Estimates, from a fitted model

Table. ML-estimated θ_D [kelvin].
Fm-3m Pd7Al | 279
CrBiSe<sub>3</sub> | 206
Dy<sub>6</sub>FeAs<sub>2</sub> | 235
C2/m Lu<sub>2</sub>Ta<sub>5</sub> | 180
Ir4Ru | 425
Pm-3m Ag<sub>15</sub>Cr<sub>2</sub>S<sub>15</sub> | 177
Gd2SeS2 | 255
Sc<sub>10</sub>B<sub>17</sub> | 981